ML-r²SCAN predicts that cubic Hf1 Mn1 Re2 [#225] has a density of states at the Fermi level of 0.7 per eV per atom.
ML-r²SCAN gives a (010)-oriented surface of orthorhombic IrS (iridium(II) sulfide) [#71] an isotropic surface stress f (tensile positive) of 1.2 N/m.
ML-r²SCAN predicts that La2FeBi4 [P-4m2] has a Young's modulus (Y) of 69 GPa.
ML-r2SCAN+rVV10 gives rhombohedral Cl6 Np1 Rb1 [#148] an energy difference from the first conduction band to the next with the same spin of 0.0 eV.
ML-r2SCAN+U predicts that trigonal Cu3 O9 Ta2 V1 [#164] has a m<sub>e</sub>* (∥ ab) of 1.6 m0.
ML-r²SCAN predicts that rhombohedral Bi4 Pd2 Zn1 [#166] has a reflectivity (450 nm) of 65 %.
ML-r2SCAN+rVV10 predicts that trigonal C<sub>8</sub>H<sub>4</sub>As<sub>8</sub> [#165] has a single-crystal elastic constant C12 of 29 GPa.
ML-r2SCAN with HSE06's shift predicts that Sn<sub>18.2</sub>In<sub>8.1</sub>Ge<sub>6.7</sub>Al<sub>2.1</sub>O<sub>65</sub> glass (remark: a learned potential made the glass; this method failed a lab check) has a refractive index at 633 nm of 2.01.
ML-r²SCAN predicts that orthorhombic F6 N1 Rh3 [#57] has a total infrared intensity of 2626 km/mol.
ML-r2SCAN+rVV10 shifted to the HSE06 gap gives Na3La2BiS6 [C2/m] a static electronic birefringence of 0.14.
ML-r2SCAN with HSE06 band edges predicts that carbon at the oxygen position (C<sub>O</sub>) in orthorhombic Ba1 O3 Zn2 [#71] (remark: further charges may be stable) has a donor level (+1/0) below E<sub>c</sub> of 1.6 eV.
ML-r2SCAN+rVV10 shifted to the HSE06 gap predicts that tetragonal ordered Cs<sub>2</sub>S<sub>0.5</sub>Se<sub>0.5</sub> [#123] has an estimated onset energy in excess of the band gap E<sub>g</sub> of 0.44 eV.